melt-quenched amorphous As₄₀Fe₆₀ / ML-r2SCAN (remark: a learned potential made the glass) / DC dielectric constant 16.4